Predictions of a model fitted to DFT:

HfN(100) contact to ML WSSe (Se side down) by ML-r²SCAN+rVV10 with HSE06 band edges (remark: this method failed a lab check) => Schottky barrier to the conduction band 0.36 eV
CaBe2(AsO4)2 (#14), antisite Ca on the Be sublattice by ML-r²SCAN with HSE06 band edges (remark: further charges may be stable) => (+/0) CTL above the VBM 1.21 eV
Cs2Al3Cd3S7 (#72) by ML-r²SCAN and r²SCAN+rVV10 => high-frequency dielectric constant 4.73
Y0.5Bi0.5LuO3/SrZrO3 on a (001) LaYO3 substrate by an ML model of a dielectric-dependent hybrid + SOC (remark: this method failed a lab check) => conduction band offset (SrZrO3 relative to Y0.5Bi0.5LuO3) 0.46 eV